Rough figures, taken from calculations and perturbed at random

crystal  symmetry  system  functional  remark  result
monoclinic hafnium oxide  -  S-Ba pair (S_O–Ba_Hf)  approximate hybrid DFT (HSE06)  the host may rearrange around Ba_Hf(0)  complex binding energy for (Ba_Hf–S_O)²⁺ from Ba_Hf⁰ + S_O²⁺ (positive = bound) 3.2 eV
cubic Cu2O (cuprous oxide)  Pn-3m  Zn-Cl pair (Zn_Cu–Cl_O)  approximate hybrid DFT (HSE06)  -  (0/+) thermodynamic transition level above the valence band edge -0.05 eV
TiO2  I41/amd  Br migration by the interstitial mechanism, anatase, charge +1  approximate hybrid DFT (HSE06)  -  migration barrier for 3D diffusion 1.18 eV
α-alumina  -  Ga-C pair (Ga_Al–C_Al)  approximate hybrid DFT (HSE06)  -  (2+/3+) thermodynamic transition level below the conduction band edge 7.8 eV
sinoite (disilicon dinitride oxide)  -  Al-Al pair (Al_Si–Al_Si)  approximate hybrid DFT (HSE06)  -  (2-/-) thermodynamic transition level above the valence band edge 2.14 eV
GaN (gallium nitride)  -  vacancy-P pair (V_N–P_N)  approximate hybrid DFT (HSE06)  -  (-/0) thermodynamic transition level above the valence band edge 2.63 eV
4H-silicon carbide  -  Si-O pair (Si_C–O_C)  approximate hybrid DFT (HSE06)  -  complex binding energy for (O_C–Si_C)⁰ from O_C⁰ + Si_C⁰ (positive = bound) 1.29 eV
monoclinic InGaZnO4 (IGZO)  P2/m  Sn-N pair (Sn_Ga–N_O), chemically ordered alloy  approximate hybrid DFT (HSE06)  the host may rearrange around N_O–Sn_Ga(+3)  (+/3+) thermodynamic transition level below the conduction band edge 2.94 eV
monoclinic gallium oxide  -  N substituting for O (N_O)  approximate hybrid DFT (HSE06)  -  (-/0) thermodynamic transition level above the valence band edge 2.59 eV
C54 titanium disilicide  -  vacancy-assisted diffusion of substitutional Pd on Ti sites  approximate DFT (r2SCAN)  -  migration barrier for 3D diffusion 4.29 eV
zincblende SiGe  -  Ga-C pair (Ga_Si–C_Si), chemically ordered alloy  approximate hybrid DFT (HSE06)  C_Si–Ga_Si(-1) can rearrange into a lower defect; C_Si(0) can rearrange into a lower defect  complex binding energy for neutral pair from neutral constituents (positive = bound) 0.17 eV
monoclinic ZrO2  P21/c  Ga on Zr's site next to Si on Zr's site  approximate hybrid DFT (HSE06)  the host may rearrange around Ga_Zr–Si_Zr(+2); the host may rearrange around Ga_Zr(+1)  complex binding energy for (Ga_Zr–Si_Zr)²⁺ from Ga_Zr⁺ + Si_Zr⁺ (positive = bound) 0.42 eV
GaSb (gallium antimonide)  -  vacancy-Be pair (V_Sb–Be_Ga)  approximate hybrid DFT (HSE06)  the host may rearrange around Be_Ga–v_Sb(-2)  (2-/0) thermodynamic transition level above the valence band edge 0.74 eV
hexagonal La2O3  P-3m1  Al on La's site next to Hf on La's site  approximate hybrid DFT (HSE06)  the host may rearrange around Al_La–Hf_La(+2)  complex binding energy for (Al_La–Hf_La)²⁺ from Al_La⁺ + Hf_La⁺ (positive = bound) 0.25 eV
rhombohedral lithium tantalate  -  N_i diffusion, -3 charge state  approximate hybrid DFT (HSE06)  -  migration barrier for 3D diffusion 1.49 eV
quartz (silica)  P3_221  N-Mg pair (N_O–Mg_Si)  approximate hybrid DFT (HSE06)  Mg_Si–N_O can rearrange into a lower defect  (+/2+) thermodynamic transition level above the valence band edge 1.79 eV
2H-molybdenum disulfide  -  vacancy-Ta pair (V_S–Ta_Mo)  approximate hybrid DFT (HSE06)  -  complex binding energy for (Ta_Mo–V_S)²⁻ from Ta_Mo⁻ + V_S⁻ (positive = bound) -0.88 eV
2H-tungsten diselenide  -  P-O pair (P_Se–O_Se)  approximate hybrid DFT (HSE06)  -  complex binding energy for (O_Se–P_Se)⁰ from O_Se⁰ + P_Se⁰ (positive = bound) 0.69 eV
Si (silicon)  -  N-B pair (N_Si–B_Si)  approximate hybrid DFT (HSE06)  -  complex binding energy for Fermi level in the middle of the gap (positive = bound) 0.18 eV
α-quartz germanium dioxide  P3_121  H-vacancy pair (H_i–V_Ge)  approximate hybrid DFT (HSE06)  v_Ge–H_i(+1) can rearrange into a lower defect; v_Ge–H_i can rearrange into a lower defect  (0/+) thermodynamic transition level above the valence band edge 2.33 eV
HfZrO4  Pc  Mg on Hf's site next to W on Hf's site, an ordered alloy  approximate hybrid DFT (HSE06)  some electrons of Mg_Hf–W_Hf(-5) may be the host's own; Mg_Hf–W_Hf(-5) may not be converged; some electrons of W_Hf(-3) may be the host's own  complex binding energy for (Mg_Hf–W_Hf)⁵⁻ from Mg_Hf²⁻ + W_Hf³⁻ (positive = bound) -0.52 eV
AlN (aluminum nitride)  -  vacancy-Ga pair (V_Al–Ga_Al)  approximate hybrid DFT (HSE06)  Ga_Al–v_Al can rearrange into a lower defect; v_Al can rearrange into a lower defect  complex binding energy for (Ga_Al–V_Al)⁰ from Ga_Al⁰ + V_Al⁰ (positive = bound) -0.31 eV
rhombohedral lanthanum aluminate  R-3c  H-Sr pair (H_i–Sr_La)  approximate hybrid DFT (HSE06)  -  (0/+) thermodynamic transition level above the valence band edge 0.22 eV
bulk 2H-tungsten disulfide  -  Ti_i diffusion, +1 charge state, unpaired electrons: 3  approximate hybrid DFT (HSE06)  -  energy barrier for migration within the (0 0 1) plane 0.87 eV